Estimated by a model fitted to DFT

Formula; Symmetry; Case; Functional; E_b (Fermi energy at mid-gap, positive = bound) [eV]
beta-Si3N4; P63/m; O on N's site next to Zn on Si's site; surrogate HSE06; 2.38